crystal & symmetry & functional & plasma frequency [eV] \\
\hline
CrCoRh & Cmcm, #63 & ML-DFT-r2SCAN & 3.43 \\